Surrogate-model predictions

## HfO2 (space group Pca21), V_Hf-Be_i complex
surrogate HSE06 results
stabilization energy of the pair in v_Hf(-2) + Be_i(+2) → v_Hf–Be_i(0): 2.97 eV